ML-r2SCAN+rVV10 predicts that La2Sc2SbAsS3 (Pm) has a DOS at the Fermi level of 0.0481 per eV per atom.